In place of calculations or measurements, all entries below give a machine-learned model's estimate of what the named method would yield. Some random noise has been added.

ML-r2SCAN+rVV10 relaxed work of separation for VSi-ended A15-type V₃Si(001) coated with Cu(001), with 0.38 ML of H at the boundary (remark: this method has passed no lab check, and failed one on pairs that react): 3.0 J m⁻².
With the ML-DFT (r2SCAN) functional, the segregation energy for the Pt₃Si/Ge(001) interface with substitutional Al (remark: an idealized interface) works out to about -1.01 eV.
ML-hybrid DFT (HSE06) predicts the pairing energy for neutral defects (> 0 is attractive) for the Pd_{i}–O_{Ge} pair in diamond-cubic Ge (Fd-3m) to be 1.5 eV.
For the binding energy of the complex for neutral pair from neutral constituents (energy cost of separating the pair) of the $\mathrm{Zr_{i}}$–$\mathrm{Ta_{Ge}}$ pair in germanium, ML-hybrid DFT (HSE06) yields about 1.4 eV.
